{"compound": "cubic Ra5Sc2SeO6", "space_group": "Fm-3m", "method": "ML-r²SCAN", "colour parameter L*": 38.4}
{"compound": "tetragonal Nd2YNi3Sb4", "space_group": "P-4m2", "method": "ML-r2SCAN+rVV10", "colour parameter L*": 73.5}
{"compound": "monoclinic MnFe4Zn", "space_group": "P2/c", "method": "ML-r²SCAN", "colour parameter L*": 78.9}
{"compound": "orthorhombic Y3Co2P7", "space_group": "Cmmm", "method": "ML-r²SCAN", "colour parameter L*": 72.9}
{"compound": "tetragonal Ca5MgGa2", "space_group": "I4/mcm", "method": "ML-r²SCAN", "colour parameter L*": 85.2}
{"compound": "monoclinic La4SbTe2Se", "space_group": "P2/m", "method": "ML-r²SCAN", "colour parameter L*": 54.6}
{"compound": "orthorhombic Y2NiRhSi2", "space_group": "Pmc21", "method": "ML-r²SCAN", "colour parameter L*": 73.5}
{"compound": "orthorhombic Mg6MnIn5Pt6", "space_group": "Pmm2", "method": "ML-r²SCAN", "colour parameter L*": 83.0}
{"compound": "tetragonal Pd9Au2Sn", "space_group": "P4/mmm", "method": "ML-r²SCAN", "colour parameter L*": 82.9}
{"compound": "rhombohedral Ca2RhB", "space_group": "R3m", "method": "ML-r2SCAN+rVV10", "colour parameter L*": 74.2}
{"compound": "orthorhombic Cu2Si8Pd3Au3", "space_group": "Fmmm", "method": "ML-r²SCAN", "colour parameter L*": 81.5}
{"compound": "orthorhombic Co3As", "space_group": "Cmcm", "method": "ML-r²SCAN", "colour parameter L*": 80.3}
{"compound": "Sr2In6Re", "space_group": "P-3m1", "method": "ML-r²SCAN", "colour parameter L*": 81.8}
{"compound": "HfTiCo3Ge3", "space_group": "F-43m", "method": "ML-r²SCAN", "colour parameter L*": 76.0}
{"compound": "Pt3Al11", "space_group": "P42/n", "method": "ML-r²SCAN", "colour parameter L*": 82.7}
{"compound": "monoclinic PtCu6Zn2", "space_group": "C2/m", "method": "ML-r²SCAN", "colour parameter L*": 85.9}
{"compound": "orthorhombic Ba2PtCu3", "space_group": "Fmmm", "method": "ML-r²SCAN", "colour parameter L*": 71.6}
{"compound": "tetragonal Sc2Cu3Au", "space_group": "P4mm", "method": "ML-r²SCAN", "colour parameter L*": 75.2}
{"compound": "orthorhombic SrMgRhZn2", "space_group": "Imm2", "method": "ML-r²SCAN", "colour parameter L*": 82.1}
{"compound": "C15 Au2Bi", "method": "ML-r²SCAN", "colour parameter L*": 79.0}
{"compound": "Ba2AuSn", "space_group": "P21/m", "method": "ML-r²SCAN", "colour parameter L*": 70.6}
{"compound": "tetragonal Ba2Ag4Zn3Al", "space_group": "P-4m2", "method": "ML-r²SCAN", "colour parameter L*": 87.7}
{"compound": "Ba2CoIr", "space_group": "R3m", "method": "ML-r²SCAN", "colour parameter L*": 72.0}
{"compound": "tetragonal Sc5MgPd4", "space_group": "P4/mmm", "method": "ML-r²SCAN", "colour parameter L*": 74.0}
{"compound": "Ag5Au4Sn", "space_group": "P-1", "method": "ML-r²SCAN", "colour parameter L*": 89.9}
{"compound": "orthorhombic NbCuGaAl", "space_group": "Pmmm", "method": "ML-r²SCAN", "colour parameter L*": 72.0}
{"compound": "monoclinic Ni13Ir8Si2B6", "space_group": "P2/m", "method": "ML-r²SCAN", "colour parameter L*": 79.1}
{"compound": "tetragonal Mg4RhIn4", "space_group": "I4/mmm", "method": "ML-r²SCAN", "colour parameter L*": 88.7}
{"compound": "orthorhombic NaNbAl14Re2", "space_group": "Cmmm", "method": "ML-r²SCAN", "colour parameter L*": 78.5}
{"compound": "LaAuIn2", "space_group": "I4/mmm", "method": "ML-r²SCAN", "colour parameter L*": 86.9}
{"compound": "orthorhombic Ir3Ag2Mn", "space_group": "Cmmm", "method": "ML-r²SCAN", "colour parameter L*": 85.1}
{"compound": "TaNb2P", "space_group": "I-4", "method": "ML-r²SCAN", "colour parameter L*": 79.4}